Machine-learning estimates, not calculations

Formula  System  Theory  Remark  Ε(+3/+2) referenced to the valence band edge [eV]
4H-SiC  V_C-Na_i pair  ML-estimated HSE06  shallow levels aren't counted  0.85